Rough figures, taken from calculations and perturbed at random.

Result for a La-on-Hf substitution (LaHf) in ordered Hf₀.₅Zr₀.₅O₂ (Pc, ordered alloy phase), approximate HSE06 level, transition level above valence band (0/-1): about 0.60 eV.
System: P6₃/mmc BN(0001) deposited on Pnma YAlO₃(110); functional: approximate r²SCAN+rVV10 with HSE06 band edges; valence offset (film less substrate): about 0.27 eV.
For the W host with Ba solute at T = 450 K, approximate r2SCAN gives the segregation energy at the deepest site as -4.12 eV.
We report the approximate HSE06 transition level below conduction band (-1/-2) for a vacancy–Mg defect pair (VB–MgB) in hexagonal boron nitride (remark: Mg_B–v_B(-1) has rearranged away from the named sites; Mg_B–v_B(-2) may not be converged; Mg_B–v_B can rearrange into a lower defect) as 2.4 eV.
For the Sr₀.₅Ba₀.₅TiO₃–SrTiO₃ heterointerface, pseudomorphic on Ba₀.₅Sr₀.₅TiO₃(001) (remark: this method failed a lab check: barrier for electrons), the electron barrier from the first layer into the second expected from approximate dielectric-dependent hybrid + SOC is 0.16 eV.
